# Values estimated by a neural network for materials that may not exist

With ML-r2SCAN+rVV10, we obtain for Sr2ZnP2 (Ibam) (at 300 K) a phonon frequency below which 90% of the heat is carried of 118 cm^-1.
Calculations on RbCuSi2 (P42/mmc) with ML-DFT-r2SCAN yield a C44 of 12.8 GPa.